Machine-learned estimates follow: all values approximate what the named method would give, and none is a calculation or measurement. Some random noise has been added.

The ML-estimated HSE06 prediction for the binding energy of the complex (neutral pair from neutral constituents, energy cost of separating the pair) of a pair made of an Y dopant on a Si site and a Re dopant on a Ge site in zinc-blende Si₀.₅Ge₀.₅ (chemically ordered alloy) is about 1.74 eV.
We consider the NiAl (110)/rutile-type MgF2 (110) interface after the addition of 5.1e14 titanium atoms per square centimetre (remark: this method failed a lab check: a work of adhesion's change between two substrates), for which the ML-estimated r2SCAN+rVV10 separation energy per unit area (after relaxation, impurity kept on the side that minimizes the energy) is about 1.0 J m-2.
Entry for a Mo–Te defect pair (Mo_Ga–Te_P) in zincblende GaP (F-43m, #216): ML-estimated HSE06 binding energy (positive if they attract) (between neutral defects) = 0.2 eV.
Modelling the W (110)/rock salt-type ZrN (001) junction incorporating hydrogen impurities at 2.4e14 cm⁻² (remark: not checked against measurements) with ML-estimated r2SCAN, one finds that the film-substrate work of separation (including relaxation, with the impurity remaining on the surface where it is more stable) is 2.12 J m-2.
The table lists the ML-estimated r2SCAN best-site segregation energy for the NbRh3 (relaxed from COD 1539040)/Si (001) interface with substitutional indium (remark: an idealized interface) as about -1.8 eV.
As for the Se_Si substitutional defect at the Si (001) face beneath a layer of Zn (hcp) (remark: an idealized interface), the dopant segregation energy (positive if the dopant prefers the semiconductor interior to every interface site) with ML-estimated r2SCAN comes out at -2.0 eV.
The ML-estimated HSE06 prediction for the binding energy (positive if they attract) (between neutral defects) of the As_O–Sb_O pair in rutile GeO₂ (P4₂/mnm) is 0.3 eV.
